Estimates, from a fitted model

For each compound: ML-estimated band-gap energy [eV]; ML-estimated average atomic volume [Å³]; ML-estimated fusion temperature [K]; ML-estimated thermal conductivity κ [W/(m K)]
Ca3Ga2N4 = 2.90 13.91 1732 4.7
Si6Zn6H12O24 = 6.08 11.08 1035 4.1
Ba4Pr3Tl3Ge5Se20 = 1.98 29.0 1201 0.45
Cs0.75Rb0.25BiO2 = 2.80 23.1 1017 0.8
Sr2CTaO6 [P21/c, monoclinic] = 4.33 13.35 1935 1.8
LuMnAsO = 0.96 16.86 1785 4.0
SrCd2N2 = 1.02 16.16 1410 6.8
MnN2S1.88C2O0.12 = 4.19 18.17 720 3.6
WS1.35Se0.65 = 1.91 18.62 1620 46
Tl5PS4Cl2 = 2.41 27.9 657 0.35
Ca2CoSbO6 = 1.93 11.33 1954 3.3
CsZr0.6W1.4O6 = 3.49 16.02 1513 1.5
Cs2MgZn3TeS4 = 3.28 27.0 1331 0.74
Na3MoBrO4 = 4.46 17.52 1035 1.6
Zn0.3Hg0.7Se = 0.47 26.6 1146 0.9
LaAs3O9 = 4.99 13.63 1239 3.1
Zn0.3Mg0.7SiN2 = 5.15 10.57 1971 10
Cu0.15Bi1.22Pr0.78Se3 [R-3m, rhombohedral] = 0.75 27.6 1270 0.57
Zn6Cl2O5 = 3.65 14.96 1439 5.0
SbIO2 = 2.08 20.6 947 3.2
Tb3GePO9 = 5.74 12.38 1975 2.2
Ga0.39Sb1.61Te0.3 = 0.46 30.4 792 1.2
K4Na2CdSi2Se8 = 2.72 28.6 998 0.56
Sr0.67Se1.6Te0.4 = 1.36 27.8 1051 0.77